# Surrogate-model predictions

amorphous Ta₀.₆₁Si₀.₃₉OxNy (N/(N+O) = 0.17) by ML-r2SCAN meta-GGA (remark: a learned potential made the glass) → predicted gap with tail states 2.81 eV
amorphous Si10Ge17Se73 by ML-HSE06 hybrid DFT (remark: a learned potential made the glass) → predicted gap without tail states 2.47 eV
amorphous Se76Mg24 oxynitride with 18% N by ML-r2SCAN meta-GGA (remark: a learned potential made the glass) → predicted gap with tail states 2.61 eV
amorphous Ge22Sb5Se49S24 by ML-HSE06 hybrid DFT (remark: a learned potential made the glass) → predicted gap without tail states 2.51 eV